Approximate values: calculated results with some random noise added.

Note on the Ni(Ru) alloy at 750 K: free energy of grain boundary segregation with approximate r²SCAN is -0.24 eV.
System: the Ta(S) alloy at 450 K; functional: approximate r²SCAN; free energy of grain boundary segregation: -3.43 eV.
System: the Ni(Ag) alloy at 700 K; functional: approximate r²SCAN; free energy of grain boundary segregation: -0.66 eV.
The free energy of grain boundary segregation obtained with approximate r²SCAN for the Cu(Y) alloy at 450 K is -1.8 eV.
Note on Na in Ti at 800 K: free energy of grain boundary segregation with approximate r²SCAN is about -0.1 eV.
Approximate r²SCAN free energy of grain boundary segregation for the Au impurity in HCP Co at T = 650 K: about -0.2 eV.
Result for the Mo(Cr) alloy at 550 K, approximate r²SCAN level, free energy of grain boundary segregation: -0.6 eV.
Approximate r²SCAN predicts the free energy of grain boundary segregation for the Ti(Co) alloy at 500 K to be -0.9 eV.
For a solid solution of potassium in titanium at a temperature of 500 K, approximate r²SCAN gives the free energy of grain boundary segregation as about -0.21 eV.
